Surrogate-model predictions

| compound | space group | case | theory | remark | result |
|---|---|---|---|---|---|
| α-quartz SiO2 | P3221 | Fe_Si-Na_i pair | surrogate HSE06 | shallow levels aren't counted | position of the +1/0 level above the VBM 1.16 eV |
| θ-Al2O3 | - | N on interstitial sites in charge state +3 | ML-r2SCAN | - | energy barrier for diffusion (excluding formation) 1.01 eV |
| C | Fd-3m | Ti_int with charge +1, diamond-cubic | ML-estimated r2SCAN | - | migration energy 1.93 eV |
| bulk 2H-WSe2 | - | Al_W-In_W pair | ML-predicted HSE06 | shallow levels aren't counted | 0/-1 ionization level above the VBM 0.38 eV |
| zircon, ZrSiO4 | - | interstitial S atoms with charge 0 | surrogate HSE06 | - | migration barrier 0.58 eV |
| diamond-cubic Ge | Fd-3m | nearest-neighbour pair of substitutional Te on the Ge site and substitutional P on the Ge site | estimated HSE06 | - | binding energy of the +2 complex -0.26 eV |
| wurtzite GaN | P63mc | nearest-neighbor pair of calcium at a gallium site and substitutional carbon on the gallium sublattice | ML-HSE06 | shallow levels aren't counted | +1/0 ionization level above the VBM 0.83 eV |
| SnO | P4/nmm | interstitial Cr in charge state +1, tetragonal | ML-r2SCAN | - | migration barrier 0.72 eV |
| β-Ga2O3 | - | one S atom in place of a host O atom adjacent to Mn at an interstitial site | ML-HSE06 | - | binding energy for E_F pinned at the conduction band's bottom 0.01 eV |
| HfO2 | Pca21 | B on Hf's site next to Zr on Hf's site | ML-estimated HSE06 | - | complex binding energy, B_Hf(-3) + Zr_Hf(0) → B_Hf–Zr_Hf(-3) 0.19 eV |
| Hf0.5Zr0.5O2 in hafnia's polar orthorhombic form, with Hf and Zr in alternate (001) planes | - | Ga on Zr's site next to Ta on Hf's site | ML-predicted HSE06 | shallow levels aren't counted | location of ε(+1/0) above the valence band edge 0.72 eV |
| zinc-blende GaAs | F-43m | K at an interstitial site directly beside the Mn_Ga substitutional defect | ML-estimated HSE06 | shallow levels aren't counted | thermodynamic charge transition level (+1/0) from the valence band 0.12 eV |
| zinc-blende ZnS | - | O on S's site next to interstitial H | ML-predicted HSE06 | - | binding energy associated with O_S(0) + H_i(-1) → O_S–H_i(-1) 0.61 eV |
| hexagonal La2O3 | P-3m1 | C_La-P_O complex | ML-predicted HSE06 | - | fixed-charge binding energy (q = +4) 2.7 eV |
| orthorhombic Si2N2O | - | B substituting for Si with a single Hf atom replacing Si as its nearest neighbour | estimated HSE06 | - | binding energy of the neutral pair 0.53 eV |
| rhombohedral LaAlO3 | - | C on La's site next to Zn on La's site | ML-predicted HSE06 | - | reaction energy gain for C_La(+2) + Zn_La(+1) → C_La–Zn_La(+3) 0.99 eV |
| 4H-SiC | - | single Mg atom replacing Si as a nearest neighbour of As substituting for Si | ML-predicted HSE06 | shallow levels aren't counted | thermodynamic charge transition level (+1/0) from the valence band 0.31 eV |
| cubic BN | - | one Cd atom in place of a host B atom and C occupying one N site side by side | ML-HSE06 | shallow levels aren't counted | 0/-1 charge-state transition energy above the VBM 1.89 eV |
| wurtzite ZnO | P63mc | Mo_Zn-Si_Zn complex | ML-predicted HSE06 | - | equilibrium binding energy at mid-gap -1.5 eV |
| molybdenite (MoS2) | P63/mmc | complex of Mg at a site normally held by Mo and one Ta atom in place of a host Mo atom at nearest-neighbour separation | surrogate HSE06 | - | reaction energy gain for Mg_Mo(-1) + Ta_Mo(-1) → Mg_Mo–Ta_Mo(-2) -0.27 eV |
| InGaZnO4 | P2/m | Lu on In's site next to Mn on Zn's site, an ordered alloy | ML-estimated HSE06 | - | binding energy (Fermi level at the conduction band's bottom) 0.03 eV |
| Cu2O | Pn-3m | diffusing Br interstitials with charge +3, cuprite | ML-estimated r2SCAN | - | migration barrier 0.69 eV |
| ZrO2 | P21/c | vacancy-mediated Re diffusion, monoclinic, on Zr's site, paired with a vacancy of Zr, charge -1 | ML-estimated HSE06 | - | hopping barrier for long-range diffusion 3.61 eV |
| diamond cubic Si | Fd-3m | Na at an interstitial site paired with one Pd atom in place of a host Si atom at nearest-neighbour distance | ML-predicted HSE06 | - | binding energy (positive if they attract) (Fermi level at the valence band's top) -0.17 eV |
| hafnon (HfSiO4) | - | As_Hf-Cl_i complex | ML-predicted HSE06 | - | binding energy associated with As_Hf(-3) + Cl_i(-1) → As_Hf–Cl_i(-4) 0.14 eV |
| zinc-blende GaP | - | Zr on the Ga sublattice directly beside substitutional F on the P site | ML-estimated HSE06 | shallow levels aren't counted | location of ε(+1/-1) above the valence band edge 1.48 eV |
| Y3Al5O12 | - | Nb interstitial [+2], garnet | ML-predicted r2SCAN | - | diffusion barrier 1.25 eV |
| rock-salt MgO | - | N on the O site paired with Zr substituting for Mg | surrogate HSE06 | shallow levels aren't counted | thermodynamic charge transition level (+2/+1) from the valence band 0.73 eV |
| tetragonal SrTiO3 | - | nearest-neighbor pair of a missing Sr atom and N at an O site | ML-HSE06 | shallow levels aren't counted | depth of the +3/+2 level below the CBM 2.11 eV |
| SiGe | F-43m | interstitial Co atom carrying total charge -1, ordered zinc-blende | surrogate r2SCAN | - | migration enthalpy 0.57 eV |
| quartz-type GeO2 | - | Nb(i)(+5) | ML-predicted r2SCAN | - | hopping barrier for long-range diffusion 1.35 eV |
| zinc-blende InP | F-43m | Ge_In substitution paired with a vacant P site | surrogate HSE06 | - | equilibrium binding energy at mid-gap -0.08 eV |